Surrogate-model predictions

1. GeO2(110) [P4_2/mnm]/BaSiO3(001) [P2_12_12_1]: ML-estimated r²SCAN+rVV10 work of separation 0.7 J/m^2
2. LaNi2(111) [Fd-3m]/Sc5Si3(0001) [P6_3/mcm]: ML-estimated r²SCAN+rVV10 work of separation 2.4 J/m^2
3. Ta2N(10-10) [P-31m]/Cr3C2(001) [Pnma]: ML-estimated r²SCAN+rVV10 work of separation 4.6 J/m^2
4. SrGeTeO6(11-20) [P312]/CdCN2(01-12) [R-3m]: ML-estimated r²SCAN+rVV10 work of separation 1 J/m^2
5. Pm-3m CoAl(100) on F-43m InAs(110): ML-estimated r²SCAN+rVV10 (remark: this method failed a lab check: work of separation) work of separation 3.1 J/m^2
6. P3221 SiO2(10-10) on P21/m ZrS3(001): ML-estimated r²SCAN+rVV10 work of separation 0.5 J/m^2
7. NbP(103) [I4_1md]/LaCuO2(11-20) [R-3m]: ML-estimated r²SCAN+rVV10 (remark: this method failed a lab check: work of separation) work of separation 0.9 J/m^2
8. As2O5(100) [P2_12_12_1]/SrS(100) [Fm-3m]: ML-estimated r²SCAN+rVV10 work of separation 1.4 J/m^2